Properties predicted by machine learning (not simulated directly).

We ran ML-DFT (r2SCAN) on AcTmNb2O8 in P-1 (remark: 4f levels left out) and found that its predicted energy band gap is 4.22 eV.

When the KTaO3/Ba0.5Pb0.5Zr0.5Ge0.5O3 heterojunction (substrate: SrGeO3(001)) is calculated with an ML model of a dielectric-dependent hybrid+SOC (remark: this method failed a lab check), the conduction band offset E_c(second layer) − E_c(first layer) is 1.26 eV.

When Bi2NiSr in Cmmm is calculated with ML-r²SCAN+rVV10, the formation enthalpy is -0.47 eV atom⁻¹.

When Cu2H3(12-32) surface in R-3c is calculated with ML-DFT (r2SCAN), the WF is 4.93 eV.